β-AlGaO$_3$/β-Ga$_2$O$_3$ grown on β-Al$_{0.5}$Ga$_{1.5}$O$_3$(010) | an ML model of a dielectric-dependent hybrid + SOC (remark: this method failed a lab check) | conduction band offset E$_c$(β-Ga$_2$O$_3$) − E$_c$(β-AlGaO$_3$): -1.1 eV
SrZr$_{0.25}$Ge$_{0.75}$O$_3$/AgNbO$_3$ grown on LaAl$_{0.5}$Ga$_{0.5}$O$_3$(001) | an ML model of a dielectric-dependent hybrid + SOC (remark: this method failed a lab check) | conduction band offset E$_c$(AgNbO$_3$) − E$_c$(SrZr$_{0.25}$Ge$_{0.75}$O$_3$): -1.8 eV
Ba$_{0.5}$Sr$_{0.5}$Zr$_{0.75}$Hf$_{0.25}$O$_3$/Sr$_{0.5}$Ca$_{0.5}$TiO$_3$ grown on Ba$_{0.5}$Sr$_{0.5}$Zr$_{0.75}$Hf$_{0.25}$O$_3$(001) | an ML model of a dielectric-dependent hybrid + SOC (remark: this method failed a lab check) | conduction band offset E$_c$(Sr$_{0.5}$Ca$_{0.5}$TiO$_3$) − E$_c$(Ba$_{0.5}$Sr$_{0.5}$Zr$_{0.75}$Hf$_{0.25}$O$_3$): -1.6 eV
SrSn$_{0.25}$Ti$_{0.75}$O$_3$/SrZrO$_3$ grown on LaScO$_3$(001) | an ML model of a dielectric-dependent hybrid + SOC (remark: this method failed a lab check) | conduction band offset E$_c$(SrZrO$_3$) − E$_c$(SrSn$_{0.25}$Ti$_{0.75}$O$_3$): 1.7 eV
β-AlGaO3/β-Sc1.5Lu0.5O3 on β-Al0.75In0.5Ga0.75O3(010) | an ML model of a dielectric-dependent hybrid + SOC (remark: this method failed a lab check) | conduction band offset E$_c$(β-Sc$_{1.5}$Lu$_{0.5}$O$_3$) − E$_c$(β-AlGaO$_3$): 0.6 eV
KSbO$_3$/PbTiO$_3$ grown on GdScO$_3$(001) | an ML model of a dielectric-dependent hybrid + SOC (remark: this method failed a lab check) | conduction band offset E$_c$(PbTiO$_3$) − E$_c$(KSbO$_3$): 2.4 eV
LaAl$_{0.75}$Sc$_{0.25}$O$_3$/AgTaO$_3$ grown on LaAlO$_3$(001) | an ML model of a dielectric-dependent hybrid + SOC (remark: this method failed a lab check) | conduction band offset E$_c$(AgTaO$_3$) − E$_c$(LaAl$_{0.75}$Sc$_{0.25}$O$_3$): -2.0 eV
β-AlGaO$_3$/β-Al$_{0.25}$In$_{0.25}$Ga$_{1.5}$O$_3$ grown on β-Al$_{1.25}$Ga$_{0.75}$O$_3$(001) | an ML model of a dielectric-dependent hybrid + SOC (remark: this method failed a lab check) | conduction band offset E$_c$(β-Al$_{0.25}$In$_{0.25}$Ga$_{1.5}$O$_3$) − E$_c$(β-AlGaO$_3$): -1.1 eV
SrGeO$_3$/NaNbO$_3$ grown on SrTiO$_3$(001) | an ML model of a dielectric-dependent hybrid + SOC (remark: this method failed a lab check) | conduction band offset E$_c$(NaNbO$_3$) − E$_c$(SrGeO$_3$): 1.0 eV
β-Al$_{0.25}$In$_{0.25}$Ga$_{1.5}$O$_3$/β-Al$_{0.5}$In$_{0.5}$GaO$_3$ grown on β-Al$_{0.25}$Ga$_{1.75}$O$_3$(010) | an ML model of a dielectric-dependent hybrid + SOC (remark: this method failed a lab check) | conduction band offset E$_c$(β-Al$_{0.5}$In$_{0.5}$GaO$_3$) − E$_c$(β-Al$_{0.25}$In$_{0.25}$Ga$_{1.5}$O$_3$): -0.1 eV
β-In$_{0.5}$Ga$_{1.5}$O$_3$/β-Al$_{1.25}$In$_{0.5}$Ga$_{0.25}$O$_3$ grown on β-Ga$_2$O$_3$($\bar{2}$01) | an ML model of a dielectric-dependent hybrid + SOC (remark: this method failed a lab check) | conduction band offset E$_c$(β-Al$_{1.25}$In$_{0.5}$Ga$_{0.25}$O$_3$) − E$_c$(β-In$_{0.5}$Ga$_{1.5}$O$_3$): 0.8 eV
Ca$_{0.5}$Pb$_{0.5}$HfO$_3$/LaScO$_3$ grown on BaSnO$_3$(001) | an ML model of a dielectric-dependent hybrid + SOC (remark: this method failed a lab check) | conduction band offset E$_c$(LaScO$_3$) − E$_c$(Ca$_{0.5}$Pb$_{0.5}$HfO$_3$): 0.6 eV